Formula	Space group	Method	Interband contribution to ε2 at 1 eV
Y3ZrZn8	No. 160	ML-r2SCAN meta-GGA	46.7